Rough figures, taken from calculations and perturbed at random

approximate hybrid DFT (HSE06) run on A-La2O3, V(La)-Zr(La) associate (remark: the host may rearrange around Zr_La–v_La(0)) finished: transition level below conduction band (0/-2) = 3.81 eV
approximate hybrid DFT (HSE06) run on monoclinic Ga2O3, Zn(Ga)-N(O) associate (remark: N_O–Zn_Ga(+1) is lower with its parts further apart; N_O–Zn_Ga(+1) has rearranged away from the named sites; the host may rearrange around N_O–Zn_Ga(+1)) finished: transition level below conduction band (+1/0) = 2.36 eV
approximate hybrid DFT (HSE06) run on α-Al2O3 (R-3c), Ga(Al)-C(Al) associate finished: transition level below conduction band (+2/+1) = 7.57 eV
approximate hybrid DFT (HSE06) run on h-BN (P6_3/mmc), H(i)-O(N) associate (remark: O_N–H_i(+2) is lower with its parts further apart) finished: transition level below conduction band (+2/+1) = 5.26 eV
approximate hybrid DFT (HSE06) run on β-N4Si3 (P6_3/m), Mg(Si)-Al(Si) associate (remark: the host may rearrange around Al_Si–Mg_Si(+1)) finished: transition level below conduction band (+1/0) = 6.04 eV
approximate hybrid DFT (HSE06) run on wurtzite GaN (P63mc), Mg on Ga's site next to a vacancy of Ga (remark: the host may rearrange around Mg_Ga–v_Ga(0); Mg_Ga–v_Ga can rearrange into a lower defect) finished: transition level below conduction band (0/-1) = 1.65 eV
approximate hybrid DFT (HSE06) run on wurtzite AlN (P63mc), Ge on Al's site next to Li on Al's site finished: transition level below conduction band (0/-1) = 4.17 eV
approximate hybrid DFT (HSE06) run on Cu2O (Pn-3m), V(Cu)-V(Cu) associate (remark: the host may rearrange around v_Cu–v_Cu(-1)) finished: transition level below conduction band (0/-1) = 1.65 eV
approximate hybrid DFT (HSE06) run on HfZrO4 (Pc), Ti on Hf's site next to interstitial H, an ordered alloy finished: transition level below conduction band (0/-2) = 1.54 eV
approximate hybrid DFT (HSE06) run on o-HfO2 (Pca2_1), O(i) center (remark: the host may rearrange around O_i(+2)) finished: transition level below conduction band (+2/0) = 5.21 eV
approximate hybrid DFT (HSE06) run on 4H-CSi, O(i)-O(C) associate finished: transition level below conduction band (+2/0) = 2.89 eV
approximate hybrid DFT (HSE06) run on rhombohedral LaAlO3 (R-3c), Si on Al's site next to a vacancy of La (remark: at or just beyond a band edge in HSE06) finished: transition level below conduction band (-2/-4) = -0.55 eV
approximate hybrid DFT (HSE06) run on cubic O3Y2, V(O)-Al(Y) associate finished: transition level below conduction band (0/-1) = 0.73 eV
approximate hybrid DFT (HSE06) run on bixbyite In2O3 (Ia-3), In vacancy (remark: the host may rearrange around v_In(+1)) finished: transition level below conduction band (+1/0) = 1.66 eV
approximate hybrid DFT (HSE06) run on zinc-blende GaSb (F-43m), Be on Ga's site next to a vacancy of Ga finished: transition level below conduction band (-2/-3) = 0.77 eV